At the ML-r2SCAN+rVV10 with HSE06 band edges level, Sm2O2Se(01-11) contacted by Nd(0001) (remark: this method failed a lab check; 4f levels left out) shows a Schottky barrier to the valence band of 2.55 eV.